# ML estimates for materials that may not exist

According to an ML model of the study of adsorption in HSE06 (starting from r2SCAN's structures), the (130) surface plane of SrCaCu₄ (I4/m) has an adsorption energy E_ads of COOH calculated with the HSE06 hybrid functional of -1.76 eV.

At the ML-DFT (r2SCAN) level, AgMgCo₄Se₈ (F4̄3m) shows a bulk elastic modulus of 87 GPa.

At the ML-r2SCAN+rVV10 level, a-Ta–Ge–Si–S (64 at.% Ta, 16 at.% Ge, 14 at.% Si and 6 at.% S) (remark: a learned potential made the glass) shows a Young's modulus (Y) of 174 GPa.

According to ML-DFT (r2SCAN), the (001) surface plane of Ti₂VFe (P4/mmm) has an electron work function of 3.68 eV.

At the ML-r2SCAN+rVV10 level, the Cu (001)–RuO₂ (110) interface (remark: this method failed a lab check) shows a reversible work per unit area to separate the interface into two free surfaces of 2.15 J m⁻².

According to ML-DFT (r2SCAN), the (001) surface plane of Mo₃Au₂Ru₆ (I4/mmm) has an electron work function of 4.74 eV.

According to ML-r2SCAN+rVV10, Pb₂In (P6₃/mmc) has a shear modulus G of 7.7 GPa.

According to ML-DFT (r2SCAN), Na2InTiS4 (P2/m) has a hole effective mass m_h* of 3.12 m_e.

According to ML-DFT (r2SCAN), the amorphous HfO₂–crystalline W₃MoN₄ interface (remark: a learned potential made the glass) has a work of separation with slabs frozen at the interface geometry of 1.74 J m⁻².

According to ML-r2SCAN+rVV10, CdS₃ (C2) has a ΔE_f of -0.29 eV per atom.

According to ML-r2SCAN and r2SCAN+rVV10, Sr2SnS4 (Ama2) has a high-frequency dielectric constant ε_∞ of 4.76.

According to ML-r2SCAN+rVV10 with HSE06 band edges, a BaTiF₆ (112̄0)/Cu₃TaSe₄ (100) heterostructure has a hole barrier from BaTiF₆ into Cu₃TaSe₄ of -5.26 eV.

According to ML-DD-RSH-CAM, a V_O center in Ca₃ZrHf₂O₉ (P2₁/c) (remark: further charges may be stable) has a (+1/0) charge transition level above the VBM of 5.56 eV.

At the ML model of the study of adsorption in HSE06 (starting from r2SCAN's structures) level, the (202̄1) surface plane of CaPd₆Si₄ (P6̄m2) shows a HSE06-calculated hydrogen adsorption energy ΔE_H of -0.57 eV.

According to ML-r2SCAN with HSE06 band edges, Se vacancy in Ag3Ga2AlSe6 (I-4) (remark: further charges may be stable) has a (0/-1) charge transition level above the VBM of 1.45 eV.

At the ML-r2SCAN with HSE06 band edges level, a V_O center in SrGa₂S₂O₂ (P2₁3) (at the defect's most favorable μ limit) (remark: further charges may be stable) shows an E_form (E_F at midgap) of 0.90 eV.